Estimated by a model fitted to DFT

crystal  space group  case  method  result
hexagonal BN  -  complex formed by an Al-for-B substitution and a Li-for-B substitution (Al_B–Li_B)  ML-estimated HSE06  binding energy Eb (> 0 is attractive) for (Al_B–Li_B)^{-} from Al_B^{0} + Li_B^{-} 0.75 eV
monoclinic ZrO2  -  complex formed by a Sr-for-Zr substitution and K in an interstitial position (Sr_Zr–K_i)  ML-estimated HSE06  binding energy Eb (> 0 is attractive) for Fermi level in the middle of the gap 0.65 eV
α-Al2O3  R-3c, no. 167  complex formed by a Fe-for-Al substitution and a Fe-for-Al substitution (Fe_Al–Fe_Al)  estimated HSE06  binding energy Eb (> 0 is attractive) for (Fe_Al–Fe_Al)^{0} from Fe_Al^{0} + Fe_Al^{0} 0.29 eV
3C-SiC  -  complex formed by a N-for-C substitution and Be in an interstitial position (N_C–Be_i)  ML-estimated HSE06  binding energy Eb (> 0 is attractive) for (N_C–Be_i)^{+} from N_C^{+} + Be_i^{0} 0.33 eV
diamond-cubic Ge  Fd-3m  P on Ge's site next to S on Ge's site  ML-predicted HSE06  binding energy Eb (> 0 is attractive) for neutral pair from neutral constituents 0.92 eV
monoclinic Ga2O3  -  complex formed by a P-for-Ga substitution and Cl in an interstitial position (P_Ga–Cl_i)  ML-estimated HSE06  binding energy Eb (> 0 is attractive) for (P_Ga–Cl_i)^{3+} from P_Ga^{2+} + Cl_i^{+} -0.57 eV
tetragonal SrTiO3  I4/mcm, no. 140  complex formed by a Ca-for-Ti substitution and a Nb-for-Sr substitution (Ca_Ti–Nb_Sr)  surrogate HSE06  binding energy Eb (> 0 is attractive) for (Ca_Ti–Nb_Sr)^{2+} from Ca_Ti^{-} + Nb_Sr^{3+} 0.46 eV
wurtzite GaN  P6_3mc, no. 186  complex formed by a Si-for-Ga substitution and Be in an interstitial position (Si_Ga–Be_i)  surrogate HSE06  binding energy Eb (> 0 is attractive) for (Si_Ga–Be_i)^{3+} from Si_Ga^{+} + Be_i^{2+} -0.97 eV
zinc-blende SiGe  -  complex formed by a C-for-Si substitution and a Mg-for-Ge substitution (C_Si–Mg_Ge), ordered alloy structure  ML-predicted HSE06  binding energy Eb (> 0 is attractive) for (C_Si–Mg_Ge)^{2-} from C_Si^{0} + Mg_Ge^{2-} 0.62 eV
anatase TiO2  I4_1/amd, no. 141  complex formed by a Cl-for-O substitution and a vacancy on the Ti sublattice (Cl_O–V_Ti)  ML-predicted HSE06  binding energy Eb (> 0 is attractive) for (Cl_O–V_Ti)^{3-} from Cl_O^{+} + V_Ti^{4-} 1.45 eV
wurtzite AlN  P6_3mc, no. 186  complex formed by an In-for-Al substitution and a Sc-for-Al substitution (In_Al–Sc_Al)  surrogate HSE06  binding energy Eb (> 0 is attractive) for neutral pair from neutral constituents -0.04 eV
molybdenite (MoS2)  P6_3/mmc, no. 194  complex formed by a Hf-for-Mo substitution and an O-for-S substitution (Hf_Mo–O_S)  surrogate HSE06  binding energy Eb (> 0 is attractive) for Fermi level at the conduction band minimum 0.42 eV
monoclinic hafnium zirconium oxide (HfZrO4)  Pc, no. 7  complex formed by a Ti-for-Zr substitution and N in an interstitial position (Ti_Zr–N_i), ordered alloy structure  estimated HSE06  binding energy Eb (> 0 is attractive) for (Ti_Zr–N_i)^{4+} from Ti_Zr^{+} + N_i^{3+} 1.07 eV
sphalerite (ZnS)  -  complex formed by a Mg-for-Zn substitution and a Sn-for-Zn substitution (Mg_Zn–Sn_Zn)  estimated HSE06  binding energy Eb (> 0 is attractive) for (Mg_Zn–Sn_Zn)^{2-} from Mg_Zn^{0} + Sn_Zn^{2-} 0.11 eV
bixbyite In2O3  Ia-3  Be on In's site next to Sb on In's site  ML-estimated HSE06  binding energy Eb (> 0 is attractive) for neutral pair from neutral constituents 2.4 eV
m-HfO2  -  complex formed by a Ba-for-Hf substitution and a C-for-Hf substitution (Ba_Hf–C_Hf)  ML-predicted HSE06  binding energy Eb (> 0 is attractive) for (Ba_Hf–C_Hf)^{0} from Ba_Hf^{0} + C_Hf^{0} 2.4 eV
monoclinic indium gallium zinc oxide (InGaZnO4)  P2/m, no. 10  complex formed by a Sc-for-Zn substitution and a Si-for-In substitution (Sc_Zn–Si_In), ordered alloy structure  ML-estimated HSE06  binding energy Eb (> 0 is attractive) for (Sc_Zn–Si_In)^{2+} from Sc_Zn^{+} + Si_In^{+} -0.11 eV
zinc-blende GaAs  F-43m, no. 216  complex formed by a Cu-for-Ga substitution and an Y-for-Ga substitution (Cu_Ga–Y_Ga)  estimated HSE06  binding energy Eb (> 0 is attractive) for Fermi level at the conduction band minimum 0.08 eV
diamond cubic Si  Fd-3m  Se on Si's site next to interstitial Li  estimated HSE06  binding energy Eb (> 0 is attractive) for neutral pair from neutral constituents 0.54 eV
ceria (CeO2)  Fm-3m, no. 225  complex formed by a F-for-O substitution and a P-for-O substitution (F_O–P_O)  ML-predicted HSE06  binding energy Eb (> 0 is attractive) for neutral pair from neutral constituents 1.9 eV
diamond (C)  -  complex formed by a substitutional Cu dopant and a substitutional O dopant (Cu_C–O_C)  ML-estimated HSE06  binding energy Eb (> 0 is attractive) for (Cu_C–O_C)^{3-} from Cu_C^{2-} + O_C^{-} 3.76 eV
cuprite (cuprous oxide)  -  Be interstitial defect next to B at the Cu position  ML-predicted HSE06  binding energy Eb (> 0 is attractive) for (B_Cu–Be_i)^{2+} from B_Cu^{+} + Be_i^{+} 0.72 eV
zinc-blende GaP  -  complex formed by a Hf-for-Ga substitution and an In-for-Ga substitution (Hf_Ga–In_Ga)  estimated HSE06  binding energy Eb (> 0 is attractive) for (Hf_Ga–In_Ga)^{+} from Hf_Ga^{+} + In_Ga^{0} 0.03 eV
rutile GeO2  P42/mnm  interstitial Cu next to interstitial Mn  ML-predicted HSE06  binding energy Eb (> 0 is attractive) for (Cu_i–Mn_i)^{2+} from Cu_i^{+} + Mn_i^{+} 0.48 eV
alpha-SnO  P4/nmm, no. 129  complex formed by an As-for-O substitution and Cu in an interstitial position (As_O–Cu_i)  ML-predicted HSE06  binding energy Eb (> 0 is attractive) for (As_O–Cu_i)^{0} from As_O^{-} + Cu_i^{+} 0.53 eV
2H-WSe2  -  complex formed by a Be-for-W substitution and a Re-for-W substitution (Be_W–Re_W)  ML-HSE06  binding energy Eb (> 0 is attractive) for Fermi level in the middle of the gap 0.9 eV
beta-Si3N4  P63/m  Al on Si's site next to Al on Si's site  estimated HSE06  binding energy Eb (> 0 is attractive) for (Al_Si–Al_Si)^{-} from Al_Si^{-} + Al_Si^{0} 0.24 eV
tetragonal rutile SnO2  -  complex formed by an Al-for-Sn substitution and Co in an interstitial position (Al_Sn–Co_i)  ML-estimated HSE06  binding energy Eb (> 0 is attractive) for (Al_Sn–Co_i)^{0} from Al_Sn^{-} + Co_i^{+} 0.84 eV
MgO  Fm-3m  P on O's site next to Sb on Mg's site  ML-estimated HSE06  binding energy Eb (> 0 is attractive) for (P_O–Sb_Mg)^{-} from P_O^{-} + Sb_Mg^{0} 1.17 eV
B4 ZnO  -  complex formed by an As-for-Zn substitution and Na in an interstitial position (As_Zn–Na_i)  ML-HSE06  binding energy Eb (> 0 is attractive) for Fermi level in the middle of the gap -0.6 eV
cubic Sc2O3  Ia-3, no. 206  complex formed by a Lu-for-Sc substitution and a W-for-Sc substitution (Lu_Sc–W_Sc)  ML-predicted HSE06  binding energy Eb (> 0 is attractive) for neutral pair from neutral constituents 0.1 eV
α-quartz SiO2  P3_221, no. 154  complex formed by a Ge-for-Si substitution and a P-for-Si substitution (Ge_Si–P_Si)  ML-predicted HSE06  binding energy Eb (> 0 is attractive) for (Ge_Si–P_Si)^{+} from Ge_Si^{0} + P_Si^{+} 0.09 eV